Formula, Symmetry, Case, Theory, Remark, Result
CaAl2Se2S2, Cccm, sulfur monovacancy (V_S), ML-r2SCAN+rVV10 with HSE06 band edges, further charges may be stable, E(0/−) - E_VBM 3.50 eV
HfTa3Mn2Sn6Ir8, P-43m, -, ML-r2SCAN, -, bulk elastic modulus 188 GPa
a-As44Si14Te42, -, -, ML-r2SCAN+rVV10, a learned potential made the glass, density 4.83 g/cm³
amorphous In44Zn43Lu13 oxide, -, -, ML-r2SCAN, a learned potential made the glass, ε(0) 14.9
RbBaGdMo3O12, Cc, -, "ML-HSE06, on the structure from r2SCAN+U", -, high-frequency dielectric constant 3.27
LaPt3Sn, P4mm, -, ML-r2SCAN, without LO-TO splitting, highest phonon wavenumber at q = 0 (without LO–TO splitting) 215 cm^-1
Ru2TiSn, I4/mmm, -, ML-r2SCAN+rVV10, -, predicted E_g 0.00 eV
crystalline Hf3ZrC4 electrode on Al2O3, -, -, ML-r2SCAN, a learned potential made the glass; this method failed a lab check, effective work function 4.57 eV